AlGaGe<sub>2</sub>PtZnZr<sub>3</sub> (#148) was studied in ML-r²SCAN, where its minimum principal-axis bare plasma energy ħω_p,min equals 2.20 eV.

Au<sub>3</sub>Co<sub>21</sub>Cu<sub>16</sub>La<sub>2</sub>Pr<sub>7</sub> (#12) was studied in ML-r²SCAN, where its minimum principal-axis bare plasma energy ħω_p,min equals 2.20 eV.

AuCGeSc<sub>4</sub> (#63) was studied in ML-r²SCAN, where its minimum principal-axis bare plasma energy ħω_p,min equals 1.59 eV.

Within ML-r²SCAN, YScNi<sub>2</sub> intermetallic (#123) is found to have a minimum principal-axis bare plasma energy ħω_p,min of 5.62 eV.